Estimated by a model fitted to DFT

We ran ML-predicted HSE06 on S migration by the interstitial mechanism in ZnTe (F-43m) (zinc-blende, charge 0) and found that its energy barrier for diffusion (excluding formation) is 0.7 eV.
We ran surrogate r2SCAN on mobile interstitial Ge with charge +4 in rutile SnO2 and found that its migration barrier is 0.45 eV.
When I_int^+3 in Y3Al5O12 (garnet) is calculated with surrogate HSE06, the migration barrier is 1.6 eV.
We ran ML-r2SCAN on Mn(i) in the +2 charge state in HfZrO4 (ordered ferroelectric) and found that its energy barrier for diffusion (excluding formation) is 2.36 eV.
When Ge on interstitial sites, q = +4 in CdTe (zinc-blende) is calculated with ML-r2SCAN, the migration enthalpy is 1.37 eV.
When Sn on Ge moving with a neighbouring V_Ge in the +2 charge state in Ge (Fd-3m) (diamond-cubic) is calculated with surrogate HSE06, the migration barrier is 1.4 eV.
We ran surrogate HSE06 on Ge_int^+2 in ZrSiO4 (zircon-type) and found that its migration barrier is 0.83 eV.
When Zr_i [+4] in zinc-blende AlAs is calculated with estimated r2SCAN, the hopping barrier for long-range diffusion is 2.15 eV.